Estimated by a model fitted to DFT

With ML-r²SCAN+rVV10, we obtain for the cubic PtSn2 (111)/cubic Co2FeAl (110) interface an ideal work of separation (W_sep) of 2.2 J m-2. Calculations on Fm-3m Co2FeAl(100) on Fm-3m Ir2P(100) with ML-r²SCAN+rVV10 yield an ideal work of separation (W_sep) of 6.3 J m-2. With ML-r²SCAN+rVV10, we obtain for the cubic Fe (111)/monoclinic TaSe3 (001) interface an ideal work of separation (W_sep) of 2.2 J m-2. With ML-r²SCAN+rVV10, we obtain for the rhombohedral BaTiO3 (11-20)/cubic Li2S (110) interface an ideal work of separation (W_sep) of 1.2 J m-2. With ML-r²SCAN+rVV10, we obtain for the cubic Ag (111)/tetragonal ZrSiS (001) interface an ideal work of separation (W_sep) of 0.9 J m-2. With ML-r²SCAN+rVV10, we obtain for the tetragonal Zr5Te4 (100)/tetragonal Bi2O2Se (101) interface (remark: this method failed a lab check: work of separation) an ideal work of separation (W_sep) of 0.4 J m-2. Calculations on TiO2-terminated SrTiO3 (001) with an Os (0001) overlayer with ML-r²SCAN+rVV10 (remark: this method failed a lab check: a work of adhesion's change between two substrates) yield a separation work of 1.7 J m-2. With ML-r²SCAN+rVV10, we obtain for the tetragonal Pt2Si (112)/hexagonal YCuO2 (11-20) interface (remark: this method failed a lab check: work of separation) an ideal work of separation (W_sep) of 1.3 J m-2.